* Y6CrIn10Ru (space group Pc): ML-r2SCAN meta-GGA B_0 67 GPa
* K3Mg4Ga4B3O16 (space group I4/mmm): ML-HSE06 hybrid DFT estimated energy gap 4.89 eV
* amorphous Si64Mo36 oxynitride with 20% N: ML-r2SCAN meta-GGA (remark: a learned potential made the glass) low-frequency dielectric constant 7.8
* PtO2 (100)/Ag3AsS3 (11-20): ML-r2SCAN+rVV10 (remark: this method failed a lab check) ideal work of separation 1.49 J/m²
* BaSrCo4Tl4 (space group Cmmm): ML-r2SCAN meta-GGA estimated energy gap 0.00 eV
* non-crystalline 41.4Nb2O5–38.7Al2O3–12.6PbO–7.2TeO2 (mol%): ML-r2SCAN meta-GGA (remark: a learned potential made the glass) low-frequency dielectric constant 15.3
* BaTi2O4 (space group Cm), Ba and Ti on each other's sites, charge: 0: ML-r2SCAN+U swap energy ΔE_swap for two nearby atoms 4.83 eV
* Al in Mo at 850 K: ML-r2SCAN meta-GGA free energy of grain boundary segregation -0.22 eV